Estimates, from a fitted model

Columns: ML-estimated polycrystalline bulk modulus [GPa]; ML-estimated thermal conductivity [W m⁻¹ K⁻¹]
Li3Ag4Bi3S8, 42.6, 0.463
Ni21Pd6Sb2, 178, 43.9
HfTiP, 152, 20.3
Ga24TiYb3, 71, 15.6
Ta0.76Mo0.24B2, 314, 54
RbIn3Se5, 20.2, 0.84
Hf(CuSe)2, 76, 1.52
HfCr7Se13, 62, 2.05
MgV2C, 146, 32.1
TiWC2, 330, 36.4
Pmc21 Tb4SiO8, 153, 2.24
Er2Zr2O7, 171, 1.89
Sm2YMnO6, 156, 2.12
H2GaN, 30.8, 11.5
GdFe0.8Al0.2O3, 187, 3.71
V0.858Al1.0603Ga0.0677Se0.016, 138, 8.1